Rough figures, taken from calculations and perturbed at random

α-quartz SiO2, N occupying one O site directly beside one Ge atom in place of a host Si atom
functional: approximate HSE06
stabilization energy of the pair in Ge_Si(0) + N_O(+1) → Ge_Si–N_O(+1): -0.5 eV

orthorhombic Si2N2O, +1 state of Cl_int
functional: approximate r2SCAN
kinetic barrier to long-range diffusion (along [0 0 1]): 0.58 eV

crystalline InGaZnO4, with Ga and Zn ordered in rows, In vacancy
functional: approximate HSE06
remark: the host may rearrange around v_In(0)
(0/-2) level measured from the valence band maximum: 1.04 eV

Ge (Fd-3m), interstitial Be diffusion, diamond-cubic, charge +2
functional: approximate r2SCAN
rate-limiting migration barrier (in all three dimensions): 0.27 eV